compound  functional  remark  Schottky barrier height for electrons [eV]
YRh5/6H-SiC(000-1) Schottky contact  ML-r²SCAN with HSE06 band edges  this method failed a lab check  0.9
Ti2AlC/6H-SiC(000-1) Schottky contact  ML-r²SCAN with HSE06 band edges  this method failed a lab check  0.3
ZrCu5/ZnO(0001) Schottky contact  ML-r²SCAN with HSE06 band edges  this method failed a lab check  -0.8
CuZn/CdTe(001) Schottky contact  ML-r²SCAN with HSE06 band edges  this method failed a lab check  0.3
Ti3Sb/Ga2AsSb(110) Schottky contact  ML-r²SCAN with HSE06 band edges  this method failed a lab check  0.1
NbRh/GaN(10-10) Schottky contact  ML-r²SCAN with HSE06 band edges  this method failed a lab check  0.8
YCu2 on 4H-SiC(0001)  ML-r²SCAN with HSE06 band edges  this method failed a lab check  1.3
Zr2Cu/AlN(0001) Schottky contact  ML-r²SCAN with HSE06 band edges  this method failed a lab check  2.9
Hf3Si2/AlGaN2(0001) Schottky contact  ML-r²SCAN with HSE06 band edges  this method failed a lab check  0.8
HfZn2/AlGaN2(10-10) Schottky contact  ML-r²SCAN with HSE06 band edges  this method failed a lab check  1.4
AuZn/4H-SiC(000-1) Schottky contact  ML-r²SCAN with HSE06 band edges  this method failed a lab check  2.6
V on 3C-SiC(110)  ML-r²SCAN with HSE06 band edges  this method failed a lab check  0.3
LaRu2/6H-SiC(0001) Schottky contact  ML-r²SCAN with HSE06 band edges  this method failed a lab check  0.9
Ni2Ga3/Si(001) Schottky contact, with interfacial Ga  ML-r²SCAN with HSE06 band edges  this method failed a lab check  0.5
TiRu on AlSb(110)  ML-r²SCAN with HSE06 band edges  this method failed a lab check  0.9
Pd2B/InGaP2(001) Schottky contact  ML-r²SCAN with HSE06 band edges  this method failed a lab check  0.9